crystal, theory, remark, unrelaxed W_sep [J m⁻²]
ZrO₂/largely disordered Ti₃Ni interface, ML-r2SCAN, a learned potential made the glass, 4.7